Estimates from a network trained on simulations for materials that may not exist (not first-principles results)

ML-r²SCAN+rVV10 with HSE06 band edges run on monolayer TiS3 on TaS2 (remark: this method failed a lab check) finished: n-type barrier height = 0.95 eV
ML-r²SCAN+rVV10 with HSE06 band edges run on Sb(01-12)/monolayer MoTe2 junction (remark: this method failed a lab check) finished: n-type barrier height = 0.53 eV
ML-r²SCAN+rVV10 with HSE06 band edges run on monolayer WS2 on Ti2CCl2 (remark: this method failed a lab check) finished: n-type barrier height = 0.94 eV
ML-r²SCAN+rVV10 with HSE06 band edges run on NiAl(110)/monolayer BiOI junction (remark: this method failed a lab check) finished: n-type barrier height = -0.17 eV
ML-r²SCAN+rVV10 with HSE06 band edges run on monolayer GaSe on CoSi2(111) (remark: this method failed a lab check) finished: n-type barrier height = 1.76 eV
ML-r²SCAN+rVV10 with HSE06 band edges run on monolayer α-In2Se3 (octahedral In down) on Ru(10-10) (remark: this method failed a lab check) finished: n-type barrier height = -0.04 eV
ML-r²SCAN+rVV10 with HSE06 band edges run on Cu(111)/monolayer α-In2Se3 (octahedral In down) junction (remark: this method failed a lab check) finished: n-type barrier height = -0.49 eV
ML-r²SCAN+rVV10 with HSE06 band edges run on monolayer MoSe2 on AuAl2(111) (remark: this method failed a lab check) finished: n-type barrier height = 0.64 eV
ML-r²SCAN+rVV10 with HSE06 band edges run on ZrSiTe/monolayer MoS2 junction (remark: this method failed a lab check) finished: n-type barrier height = 0.81 eV
ML-r²SCAN+rVV10 with HSE06 band edges run on NbC(100)/monolayer MoSi2N4 junction (remark: this method failed a lab check) finished: n-type barrier height = 0.05 eV
ML-r²SCAN+rVV10 with HSE06 band edges run on Cu(110)/monolayer PdSe2 junction (remark: this method failed a lab check) finished: n-type barrier height = 0.87 eV
ML-r²SCAN+rVV10 with HSE06 band edges run on V(110)/monolayer ZrS2 junction (remark: this method failed a lab check) finished: n-type barrier height = 0.66 eV